formula & space group & case & functional & remark & result \\
\hline
HfNi$_{15}$Sn$_4$ & P4/mmm & - & ML-r2SCAN & - & bulk modulus B$_0$ 190 GPa \\
NiSb$_2$F$_{12}$ & P$\bar{1}$ & migration of the F vacancy, ion charge: -1, path: the easiest & ML-r2SCAN+rVV10 on a learned potential's paths & - & migration barrier 0.59 eV \\
silver mercury tantalum oxide (AgHgTaO4) & C2, monoclinic & (1 0 -1) surface, from the bulk band edges & ML-HSE06 & - & ionization energy 6.95 eV \\
BaCoCuIr$_6$Rh & P4/mmm & - & ML-r2SCAN & - & estimated E$_g$ 0.00 eV \\
Be$_4$P$_2$Te & I$\bar{4}$m2 & - & ML-r2SCAN+rVV10 & - & estimated E$_g$ 0.95 eV \\
CaH2P4O12 & P21/c & Ca vacancy & ML-HSE06 & further charges may be stable & acceptor level (−/0) above E$_v$ 1.51 eV \\
KBi$_4$S$_7$ & C2/m & $\mathrm{V_{S}}$ (q = 0), S-rich & ML-r2SCAN & - & E$_f$ 0.37 eV \\
a-Al$_2$O$_3$–largely disordered MgBe interface, with 7 O/nm² at the interface & - & - & ML-r2SCAN & a learned potential made the glass; this method failed a lab check & eWF 3.21 eV \\
K$_5$SnAs$_3$ & I2$_1$2$_1$2$_1$ & - & ML-r2SCAN & - & hole effective mass 2.77 mₑ \\
RuAl(110) on GeO2(101) (rutile structure) & - & - & ML-r2SCAN+rVV10 & this method failed a lab check & interfacial cleavage energy 2.19 J/m² \\
Au$_2$Ga/O-terminated diamond(001) & - & - & ML-r2SCAN & - & interface energy -1.96 J/m² \\
La3Mg2In9 & Immm & - & ML-r2SCAN & - & Drude plasma energy ħΩ_p 3.31 eV \\
Cs$_3$BP$_2$ & Cmme & - & ML-r2SCAN+rVV10 & - & shear modulus 7.0 GPa \\
K$_2$Pd(CN)$_4$ & Imma & $\mathrm{S_{N}}$ & ML-HSE06 & further charges may be stable & donor level (0/+) above E$_v$ 2.26 eV \\
Ca$_4$Ag$_3$Mg(11$\bar{2}$0) & R$\bar{3}$m & - & ML-RPBE & - & RPBE ΔE$_{ads}$(*S) -2.58 eV \\
amorphous aluminum silicon hafnium oxide (Al$_{0.86}$Si$_{0.09}$Hf$_{0.05}$O$_{1.57}$) & - & - & ML-r2SCAN+rVV10 & a learned potential made the glass & mass density (ρ) 3.53 g cm⁻³ \\
amorphous Ge43Si23Se34 & - & - & ML-r2SCAN+rVV10 & a learned potential made the glass & E$_{form}$ -0.04 eV per atom \\
ordered Mg$_{0.0625}$Zn$_{0.9375}$O & P$\bar{4}$2$_1$m & - & ML-r2SCAN & - & estimated E$_g$ 1.36 eV \\
Ir(001) on Ta2C(01−11) (anti-CdI2 structure) & - & - & ML-r2SCAN+rVV10 & this method failed a lab check & interfacial cleavage energy 5.43 J/m² \\
amorphous Se-Sb-Ta-Ag (27 at.% Sb, 7 at.% Ta and 6 at.% Ag, balance Se) & - & - & ML-r2SCAN with HSE06's shift & a learned potential made the glass; this method failed a lab check & estimated E$_{Tauc}$ 1.35 eV \\
K2Au2PaTe4 & C2/m & temperature: 300 & ML-r2SCAN & - & mean κ$_{lat}$ at 300 K with no phonon–isotope scattering (r2SCAN phonon BTE) 0.48 W m-1 K-1 \\
HfTi$_{11}$Pb$_4$O$_{25}$ & P2/c & - & ML-r2SCAN & - & bulk modulus B$_0$ 82 GPa \\
Li$_3$Mg$_2$NbN$_{12}$ & C2 & $\mathrm{W_{Nb}}$ & an ML model of the study of a defect (r2SCAN, against HSE06's band edges) & further charges may be stable & E$_f$(defect) at E$_F$ = (E$_V$ + E$_C$)/2 for the most favorable chemical potentials 0.11 eV \\
amorphous Sb19Ge24Te57 & - & - & ML-r2SCAN with HSE06's shift & a learned potential made the glass; this method failed a lab check & estimated E$_{Tauc}$ 0.52 eV \\